Output of a DFT surrogate for materials that may not exist (not simulated directly)

Compound, Space group, Functional, Predicted band gap [eV]
Sr3Mn2Cu2Sb4, P-3m1, ML-HSE06, 0.43
monoclinic HfZr3I4F12, C2/m, ML-HSE06, 3.00
Ba4Hg7IrO13, P-1, ML-DD-r2SCANH with spin-orbit coupling, 2.46
tetragonal EuAg3RuCl8, P42nm, ML-HSE06, 0.23